A fitted model's guesses for real and hypothetical materials (not simulated directly).

At the ML-r2SCAN level, V_Mn⁰ in L10 PtMn (Mn-rich limit) shows a formation energy of 2.3 eV.

According to ML-r²SCAN+rVV10, TiRb3Te3 (space group C2/m, no. 12) has a formation energy of -1.2 eV per atom.

According to ML-r²SCAN+rVV10, cubic ScSe(100) deposited on vacancy-ordered double perovskite Cs2ZrCl6(100) (remark: this method failed a lab check) has a work of separation of 0.2 J/m².

At the ML-r²SCAN+rVV10 level, WSbO5 (space group P-1, no. 2) shows a formation energy of -1.9 eV per atom.

According to ML-r2SCAN, PaCr2CsO8 (space group C2/m, no. 12) has a hole mass of 5 m_e.

According to ML-r2SCAN, the SiO2–CuZr interface (remark: a learned potential made the glass; this method failed a lab check) has an effective work function of 3.8 eV.

According to ML-r2SCAN, (C4H4N2)(C2I2) (space group P-1, no. 2) has an electronic permittivity by r2SCAN of 3.5.

At the ML-r²SCAN+rVV10 with HSE06 band edges level, Im-3m Nb(110) on I-42d ZnSiAs2(110) (remark: this method failed a lab check) shows an electron barrier of 0.8 eV.

According to ML-r2SCAN, Pu2SrPo (space group Pnna) has a plasma frequency of 1.1 eV.

According to ML-r2SCAN, the (0001) Ba6SrZrB6O18 surface (space group R-3, no. 148) (from the bulk band edges) has an ionization potential of 4.9 eV.

According to ML-r2SCAN, the (1 0 1) Si5O2F2 surface (space group P21, no. 4) has an ionization potential of 5.5 eV.

According to an ML model of the study of adsorption in HSE06 (starting from r²SCAN's structures), the (1 1 0) PtCo surface (space group P213, no. 198) has an adsorption energy of CO by HSE06 of -1.6 eV.

According to ML-r²SCAN+rVV10, a Ti2CCl2 contact to 1L-phosphorene has a unrelaxed work of separation of 0.3 J/m².

According to ML-r2SCAN, the (010) surface of AlFe16Sn2Ge4 (space group Pmmm) has a surface energy of 1.5 J/m².

At the ML-r²SCAN+rVV10 level, the SiO2(111) (α-cristobalite structure)–Pb(111) interface (remark: this method failed a lab check) shows a work of separation of 0.4 J/m².

At the ML-r²SCAN+rVV10 level, TlSbO2 (space group P-1, no. 2) (remark: without LO-TO splitting) shows a highest zone-center phonon frequency of 632 cm⁻¹.

According to ML-HSE06, the (1 0 1) PdSiTe3 surface (space group C2/m, no. 12) (from the bulk band edges) has an ionization potential of 5.6 eV.

At the ML-r2SCAN level, Cu11Cr4 (space group R3c, no. 161) shows a bulk modulus of 139 GPa.

At the ML-r²SCAN+U level, Ti2O9Sb2 (space group Pbcn, no. 60) shows an estimated band gap of 2.7 eV.

At the ML-r²SCAN+rVV10 with HSE06 band edges level, Cmce LaOS(201) on I-42d CuAlTe2(110) shows a valence offset (film less substrate) of -0.6 eV.

According to ML-PBEsol, Rh2MnPt (space group C2/m) has a shear modulus of 127 GPa.

At the ML-r2SCAN level, CaSbAsO6 (space group P-31c) (remark: without LO-TO splitting) shows a highest zone-center phonon frequency of 725 cm⁻¹.

According to ML-r2SCAN, Sc4Ni2PtBi (space group R-3m) has a formation energy of -0.7 eV per atom.

According to ML-r2SCAN, a dilute Rh impurity in Pt has a heat of solution from its element of -0.2 eV.